Values estimated by a neural network for possibly hypothetical materials (not calculations):

Formula; Space group; Method; Lattice vibrational free energy at 200 K [meV/atom]
K₃Hf₈In₄Mo₁₈N₃₂; P4/mmm; ML-r²SCAN; 52.1